The ML-estimated volume modulus of cubic GeOs₃ [Pm3̄n] (room temperature) is 356 GPa.
The ML-estimated polycrystalline bulk modulus of cubic Nb₀.₈Mo₀.₂ (Im3̄m) is generally given as 191 GPa.
In what follows, the ML-estimated modulus of compression of AgPS₂ is taken as 34.9 gigapascals.
Ir₂N₃'s ML-estimated polycrystalline bulk modulus is 451 GPa.